Calculated results with some random noise added

crystal & space group & case & method & remark & result \\
\hline
monoclinic HfO2 & - & complex of Nb at a site normally held by Hf and a single C atom replacing O at nearest-neighbour separation & approximate HSE06 & C_O–Nb_Hf(+5) may not be converged & binding energy for C_O(+4) + Nb_Hf(+1) → C_O–Nb_Hf(+5) -0.69 eV \\
wurtzite AlN & - & S_N-Sc_Al complex & approximate HSE06 & - & fixed-charge binding energy (q = +1) 0.29 eV \\
diamond & - & O on C's site next to O on C's site & approximate HSE06 & - & pair binding energy (O_C(-1) + O_C(0) → O_C–O_C(-1)) 4.93 eV \\
HfZrO4 & Pc & nearest-neighbour configuration of substitutional Al on the Hf site and one W atom in place of a host Hf atom, an ordered alloy & approximate HSE06 & - & fixed-charge binding energy for Al_Hf(-1) + W_Hf(+2) → Al_Hf–W_Hf(+1) 0.87 eV \\
monoclinic ZrO2 & - & N on O's site next to Ta on Zr's site & approximate HSE06 & N_O–Ta_Zr(+8) may not be converged & energy released by the reaction N_O(+5) + Ta_Zr(+1) + 2 h⁺ → N_O–Ta_Zr(+8) -0.98 eV \\
4H-SiC & - & V_Si-F_i pair & approximate HSE06 & v_Si–F_i can rearrange into a lower defect; v_Si can rearrange into a lower defect & binding energy associated with v_Si(-2) + F_i(-1) → v_Si–F_i(-3) 1.74 eV \\
α-Al2O3 & - & Ge_Al-La_Al pair & approximate HSE06 & - & binding energy (positive if they attract) (between neutral defects) 0.37 eV \\
diamond cubic Si & - & gold in place of one silicon atom next to gallium substituting for silicon & approximate HSE06 & - & binding energy (positive if they attract) (Au_Si(-1) + Ga_Si(-1) → Au_Si–Ga_Si(-2)) 0.51 eV \\
β-Ga2O3 & - & Sn on Ga's site next to a vacancy of Ga & approximate HSE06 & Sn_Ga–v_Ga can rearrange into a lower defect; v_Ga can rearrange into a lower defect & charge-conserving binding energy for Sn_Ga(+1) + v_Ga(-3) → Sn_Ga–v_Ga(-2) 1.34 eV \\
wurtzite GaN & - & first-neighbour pair formed by a vacant Ga site and the V_N defect & approximate HSE06 & - & binding energy (attraction positive) for v_Ga(+1) + v_N(+2) → v_Ga–v_N(+3) 1.82 eV \\
rutile SnO2 & P42/mnm & single Zn atom replacing Sn immediately neighbouring a single Al atom replacing Sn & approximate HSE06 & - & binding energy (positive if they attract) (Al_Sn(-1) + Zn_Sn(-2) → Al_Sn–Zn_Sn(-3)) -0.68 eV \\
diamond-cubic Ge & - & substitutional S on the Ge site and one S atom in place of a host Ge atom on neighbouring sites & approximate HSE06 & - & binding energy (positive if they attract) (between neutral defects) 1.24 eV \\
α-quartz SiO2 & P3221 & Ga occupying one Si site and Ge substituting for Si side by side & approximate HSE06 & - & charge-neutral pair binding energy -0.04 eV \\